Surrogate-model predictions

ML-predicted r2SCAN+rVV10 predicts that Ba2Bi2O5(100) (P21/c) grown on RbNdO2(0001) (R-3m) has a W_sep of 0.44 J m-2.